Machine-learning estimates, not calculations

CuAu-I ordered InGaAs2 in P-4m2, Sc_Ga-V_Ga pair, an ordered alloy by ML-estimated HSE06 => stabilization energy of the pair in Sc_Ga(0) + v_Ga(-2) → Sc_Ga–v_Ga(-2) 0.14 eV
4H-SiC in P63mc, nearest-neighbour pair of one Sb atom in place of a host C atom and one Ba atom in place of a host Si atom by ML-estimated HSE06 => charge-conserving binding energy for Ba_Si(-2) + Sb_C(+1) → Ba_Si–Sb_C(-1) 1.45 eV